Approximate values: calculated results with some random noise added.

In the approximate r²SCAN description of Re solute in Ru at 800 K, the segregation energy at the deepest site is about -0.11 eV.
Density functional theory with approximate r²SCAN puts the migration barrier (in all three dimensions) for vacancy-assisted diffusion of substitutional carbon on oxygen sites in MgO (magnesium oxide) (Fm-3m, rock-salt, net charge 0, unpaired electrons: 2) (remark: If the spin changes on the way, to 0 unpaired electrons, the barrier in r2SCAN could be as low as 3.45 eV; If the spin changes on the way, to 0 unpaired electrons, the barrier in HSE06 could be as low as 3.22 eV) at 3.91 eV.
The approximate r²SCAN number for the segregation energy (from the interior of In0.5Ga0.5As) of Cd substituting for Al, Ga or In at the In0.5Al0.5As/In0.5Ga0.5As(001) interface (areal density 1.44 × 10¹⁴ cm⁻²) is 0.03 eV.
Using approximate r²SCAN, we find that the migration barrier (in all three dimensions) for Li_{i} migration in Y2O3 (yttrium oxide) (Ia-3, bixbyite, singly positive) is about 0.6 eV.
In the case of YAl0.5Sc0.5O3/KNb0.5Sb0.5O3 on Ba0.5Pb0.5GeO3(001), the hole barrier from the first layer into the second from approximate dielectric-dependent hybrid + SOC is 0.25 eV.
The approximate r²SCAN+rVV10 with HSE06 band edges number for the conduction offset (film less substrate) of La2O3 (0001) (P-3m1) on an YSF (0001) (P63/mmc) substrate is 1.35 eV.
Next is the Mg_{Zr}-La_{Zr} associate in monoclinic zirconia (P21/c) (remark: the host may rearrange around La_Zr–Mg_Zr(+1); a lower state of La_Zr–Mg_Zr(+1) may be missing; the host may rearrange around La_Zr–Mg_Zr(0)), where approximate HSE puts the transition level below conduction band (+1/0) at about 4.6 eV.
In this work, the segregation energy (from the interior of Si) for Be in place of Ge or Si at the interface of Ge on Si(111) (1.95×10¹⁴ per cm²) at the approximate HSE level is about -1.30 eV.
